Machine-learned estimates follow: all values approximate what the named method would give, and none is a calculation or measurement. Some random noise has been added.

Note that the surrogate r2SCAN film-substrate work of separation (including relaxation, with the impurity remaining on the surface where it is more stable) for Ta-ended TaN(0001) (tungsten carbide structure) covered first with 11.4 atoms/nm² of H and then with W(110) (remark: not checked against measurements) is 3.8 J/m2.
If you need the film-substrate work of separation (including relaxation, with the impurity remaining on the surface where it is more stable) for the Cu(001)/TiSi-ended Ti5Si3(0001) (Mn5Si3 structure) interface after the addition of 2/3 ML of N (remark: not checked against measurements), surrogate r2SCAN gives 1.0 J/m².
Surrogate r2SCAN+rVV10 | the Ca(001)/β-gallia-type Ga2O3(100) stack with 2.3e14 Al atoms per square centimetre between the layers (remark: this method failed a lab check: a work of adhesion's change between two substrates) | work of separation (relaxed, with the impurity staying on whichever surface gives the lower energy) | 1.7 J/m²
Density functional theory with surrogate r2SCAN puts the interface segregation energy (referenced to the dopant inside the semiconductor, negative if the best interface site attracts it) for the Sb_Si substitutional defect at the interface between CaSi (CrB type) and Si(110) (remark: an idealized interface) at -0.88 eV.
The surrogate r2SCAN result for the film-substrate work of separation (including relaxation, with the impurity remaining on the surface where it is more stable) of a layer of Sb(0001) on a substrate of W2C(111) (ζ-Fe2N structure) with O impurities at 4.8e14 cm⁻² sandwiched between them (remark: not checked against measurements) is 0.2 J/m2.
For a system consisting of interstitial N next to S substituting for P in zinc-blende GaP (remark: all defects neutral), the surrogate HSE06 binding energy is about 1.48 eV.
Q: What is the surrogate r2SCAN relaxed work of separation (cost per unit area of detaching the film, with the impurity on the more favourable face) for La(001) on anti-CdI2-type Nb2C(01-11) with 1.25 ML of Zr trapped beneath the film (remark: not checked against measurements)? A: 1.8 J/m².
In the surrogate r2SCAN description of a single vanadium interstitial located at the Si(001)/Ni2In3 boundary (remark: an idealized interface), the segregation energy per dopant atom is about -1.30 eV.
The entry for an extra F atom between lattice sites at the junction of amorphous Ga2O3 and Si(001) (remark: an idealized interface; a learned potential made the glass) records the surrogate r2SCAN segregation energy as -2.17 eV.
Evaluating the defect-pair binding energy (all species neutral, positive for attraction) for an interstitial Cl atom in the first coordination shell of an extra H atom between lattice sites in Ge with surrogate HSE06 gives 0.8 eV.
